Estimated by a model fitted to DFT

[ML-predicted HSE] alpha-germanium, Sb-Ga pair (SbGe–GaGe): binding energy E_b for Fermi level at the valence band maximum (> 0 is attractive) = 0.44 eV
[ML-estimated HSE] monoclinic hafnium oxide (P2₁/c), Co-Ta pair (Coᵢ–Ta_Hf): binding energy E_b for Ta_Hf⁺ + Coᵢ⁰ → (Ta_Hf-Coᵢ)⁺ (> 0 is attractive) = 0.17 eV
[surrogate HSE] rutile titanium dioxide (P4₂/mnm), H-Sr pair (Hᵢ–Sr_Ti): binding energy E_b for Fermi level at the host's own trapped hole's level (> 0 is attractive) = 0.22 eV
[ML-HSE] beta-Si3N4 (P63/m), B on Si's site next to Mn on Si's site (remark: shallow levels aren't counted): trap level E_t − E_v (+/0) = 0.24 eV